formula; space group; functional; remark; estimated bandgap energy [eV]
Bi2MnCuO6; P1; ML-HSE06 hybrid DFT; -; 1.99
tetragonal Sn₂GaAgP₄; I4̄2m; ML-HSE06 hybrid DFT; -; 0.72
rhombohedral BiY₄O₇; R3̄m; ML-HSE06 hybrid DFT; -; 0.00
trigonal Mg₂H₃F; P3̄m1; ML-HSE06 hybrid DFT; -; 4.44
tetragonal MgCu₂GeAs₄; I4̄; ML-DD-r2SCANH with spin-orbit coupling; -; 0.48
Sn3Cr4MnO12; R-3; ML-HSE06 hybrid DFT; -; 3.18
monoclinic Cu₂HgSe₃; P2₁/m; ML-HSE06 hybrid DFT; -; 0.00
cubic Tm₃DyO₆; Ia3̄; ML-HSE06 hybrid DFT; 4f levels left out; 5.56
tetragonal SnMgCuLiO₄; I4̄; ML-HSE06 hybrid DFT; -; 1.40
orthorhombic Ti₆BaRa₁₈Ge₂O₃₆; Fmmm; ML-HSE06 hybrid DFT; -; 3.21
tetragonal SnAl₂MgP₄; I4̄; ML-HSE06 hybrid DFT; -; 2.19
NiPuF6; R-3; ML-HSE06 hybrid DFT; -; 3.39
Ag3SiO4; C2/c; ML-HSE06 hybrid DFT; -; 0.79
Eu7CdH2Cl14; P21; ML-HSE06 hybrid DFT; -; 2.66
trigonal Al₂NiSe₄; P3̄m1; ML-DD-r2SCANH with spin-orbit coupling; -; 2.12
tetragonal PbIr₂NpNa₄O₁₀; P4/mmm; ML-HSE06 hybrid DFT; -; 0.00
triclinic C₂₄H₄₆Cl₂As₂Pt; P1̄; ML-HSE06 hybrid DFT; -; 4.20
monoclinic C₂H₁₀Cl₄AgP₂; P2₁/c; ML-HSE06 hybrid DFT; -; 4.27
triclinic GaSi₂; P1̄; ML-HSE06 hybrid DFT; -; 0.23
cubic CsPCl₆; F4̄3m; ML-HSE06 hybrid DFT; -; 2.47
monoclinic C₁₀H₆O₂S₂; P2₁/c; ML-HSE06 hybrid DFT; -; 2.91
monoclinic NbCrS₄; C2/m; ML-HSE06 hybrid DFT; -; 0.27
monoclinic CaVAs₂O₈; C2/m; ML-HSE06 hybrid DFT; -; 3.12
monoclinic Ga₉B₃Mo₄P₁₂N₆; C2/c; ML-DD-r2SCANH; -; 0.71